Machine-learning estimates, not calculations

Compound & Symmetry & System & Functional & Result \\
\hline
3C-carborundum & - & barium–tin defect pair (Ba_{Si}–Sn_{C}) & ML-estimated HSE06 & pair binding energy (positive = bound) for Ba_{Si}^{0} + Sn_{C}^{+} ⇌ (Ba_{Si}-Sn_{C})^{+} 1.99 eV \\
HfO2 & Pca21 & Na on Hf's site next to Ta on Hf's site & ML-HSE06 & pair binding energy (positive = bound) for neutral defects 4.15 eV \\